Surrogate-model predictions

{"formula": "Fm-3m Ir(110) on P63/mmc LiO(11-20)", "xc": "ML-r2SCAN+rVV10", "remark": "this method failed a lab check: work of separation", "interfacial work of separation [J/m^2]": 3.77}
{"formula": "NdS2 (100) covered by La2O2S (01-11)", "xc": "ML-r2SCAN+rVV10", "interfacial work of separation [J/m^2]": 1.13}